Estimates for ideal, clean interfaces

formula  theory  remark  work of separation [J/m²]
HgF₂(110)/TlAlF₄(001)  surrogate r2SCAN+rVV10  -  0.36
CoAl(110) on NiSi2(110) (fluorite structure)  surrogate r2SCAN+rVV10  this method has passed no lab check, and failed one on pairs that react  3.55
Rh₂P(111)/CuAl(101̄)  surrogate r2SCAN+rVV10  -  3.14
HoTl(110)/NaMgF₃(010)  surrogate r2SCAN+rVV10  this method failed a lab check: work of separation  0.9